{"formula": "Zn₃MnV₂O₉", "sg": "C2", "xc": "ML-r²SCAN+U", "electron density of states mass [m_e]": 5.7}
{"formula": "LaSm3Ti4O12", "sg": "P21", "xc": "ML-r²SCAN+U", "electron density of states mass [m_e]": 3.3}
{"formula": "SrCaCeMoO₆", "sg": "Cmc2₁", "xc": "ML-r²SCAN+U", "electron density of states mass [m_e]": 12.1}
{"formula": "Ba₃As₁₄", "sg": "R3̄m", "xc": "ML-r²SCAN+rVV10", "electron density of states mass [m_e]": 1.23}
{"formula": "Ba₄As₂Se", "sg": "I4̄2d", "xc": "ML-r²SCAN+rVV10", "electron density of states mass [m_e]": 0.84}
{"formula": "K3ThCl7", "sg": "Cm", "xc": "ML-r²SCAN+rVV10", "electron density of states mass [m_e]": 19.1}
{"formula": "TiAgRhSe₂S₂", "sg": "P1̄", "xc": "ML-r2SCAN meta-GGA", "electron density of states mass [m_e]": 1.75}
{"formula": "K₃NaY₃Th₂ScSe₁₂", "sg": "P1̄", "xc": "ML-r²SCAN+rVV10", "electron density of states mass [m_e]": 1.73}
{"formula": "lead indium tantalate", "sg": "C2/m", "xc": "ML-r2SCAN meta-GGA", "electron density of states mass [m_e]": 0.59}
{"formula": "Rb₂HgCl₂F₂", "sg": "I4/mmm", "xc": "ML-r²SCAN+rVV10", "electron density of states mass [m_e]": 0.60}
{"formula": "calcium pyrophosphate", "sg": "C2/c", "xc": "ML-r2SCAN meta-GGA", "electron density of states mass [m_e]": 0.53}
{"formula": "Ge₁₆H₁₃NO₃", "sg": "P1̄", "xc": "ML-r²SCAN+rVV10", "electron density of states mass [m_e]": 1.79}
{"formula": "TlLa₂NpO₈", "sg": "P2/m", "xc": "ML-r2SCAN meta-GGA", "electron density of states mass [m_e]": 11.4}
{"formula": "Ba₃Mg₆Si₄TeO₂₀", "sg": "C2/m", "xc": "ML-r2SCAN meta-GGA", "electron density of states mass [m_e]": 0.60}
{"formula": "Rb3Mg8TlCl24", "sg": "R-3c", "xc": "ML-r²SCAN+U+rVV10", "electron density of states mass [m_e]": 2.39}
{"formula": "Li₂SnS₃", "sg": "P3̄1m", "xc": "ML-r2SCAN meta-GGA", "electron density of states mass [m_e]": 1.37}
{"formula": "Na2Te4O9", "sg": "P-1", "xc": "ML-r2SCAN meta-GGA", "electron density of states mass [m_e]": 2.8}
{"formula": "BaNaMgF7", "sg": "P21/c", "xc": "ML-r2SCAN meta-GGA", "electron density of states mass [m_e]": 14.6}
{"formula": "CaMn₃Al₈Cu₆SnO₂₄", "sg": "P1̄", "xc": "ML-r²SCAN+U", "electron density of states mass [m_e]": 8.0}
{"formula": "SmLuO₂(O₂)", "sg": "Cm", "xc": "ML-r2SCAN meta-GGA", "electron density of states mass [m_e]": 3.7}
{"formula": "Gd₁₀Lu₃Sc₃O₂₄", "sg": "P1̄", "xc": "ML-r2SCAN meta-GGA", "electron density of states mass [m_e]": 0.66}
{"formula": "Li2MgCuF6", "sg": "R3", "xc": "ML-r2SCAN meta-GGA", "electron density of states mass [m_e]": 16.6}
{"formula": "Cd₂TiO₄", "sg": "Fmm2", "xc": "ML-r²SCAN+U", "electron density of states mass [m_e]": 0.40}
{"formula": "Cs6Ba2Ag3Cl13", "sg": "C2/m", "xc": "ML-r²SCAN+rVV10", "electron density of states mass [m_e]": 0.48}